Estimates for ideal, clean interfaces

Crystal, Method, Remark, Result
β-ThCl4(101) deposited on antifluorite K2Te(110), estimated r2SCAN+rVV10, -, work of separation (WoS) 0.4 J/m^2
cubic YB6(110) deposited on cubic VH2(110), estimated r2SCAN+rVV10, -, work of separation (WoS) 3.2 J/m^2
cubic LaRh2(111) deposited on cubic Fe4N(111), estimated r2SCAN+rVV10, -, work of separation (WoS) 3.1 J/m^2
monoclinic TaAs2(10-1) deposited on tetragonal CrO2(100), estimated r2SCAN+rVV10, -, work of separation (WoS) 1.1 J/m^2
AlB2-type YbSi2(10-11) deposited on rhombohedral Zr3O(10-11), estimated r2SCAN+rVV10, -, work of separation (WoS) 2.6 J/m^2
tetragonal CoPt(001) deposited on orthorhombic Ru5Si3(010), estimated r2SCAN+rVV10, -, work of separation (WoS) 4.4 J/m^2
Pm-3m Ni3Ge(100) on Pnma NiSi(001), estimated r2SCAN+rVV10, -, work of separation (WoS) 4.7 J/m^2
CuZn(110)/B-terminated ZrB2(0001) interface, estimated r2SCAN+rVV10, "this method has passed no lab check, and failed one on pairs that react", interfacial cleavage energy 3.7 J/m^2